# ML estimates for real and hypothetical materials (not calculations)

According to ML-r2SCAN, the (0001) surface of Hf3As4 [P-3m1] has a surface formation energy of 0.13 J/m².
According to ML-r2SCAN, AlAs(001) contacted by ScSi has an interface energy per unit area of 0.06 J/m².
At the ML-r2SCAN level, MnBeFe5Ni12B6 [R-3m] shows a predicted bandgap energy of 0.00 eV.
According to ML-r2SCAN+U, RbMnCl2F(114) surface [P4/mmm] (from the bulk band edges) has a VBM depth below vacuum of 6.57 eV.
At the ML-r2SCAN level, K2HfO2F2(411) surface [I4/mmm] shows a VBM depth below vacuum of 4.12 eV.
According to ML-HSE06 with spin–orbit coupling, a GaSb0.6875As0.3125/In0.4375Ga0.5625As0.9375Sb0.0625 heterostructure grown on InAs0.9375Sb0.0625(001) (remark: this method failed a lab check) has a ΔE_v (GaAs0.3125Sb0.6875 relative to In0.4375Ga0.5625As0.9375Sb0.0625) of 0.27 eV.
According to ML-OFR2, Zr2U7Ga36Pt8 [Cmcm] has a predicted bandgap energy of 0.00 eV.
At the ML-r2SCAN level, SrNiRuGe2 [I-4m2] shows a shear modulus G of 56 GPa.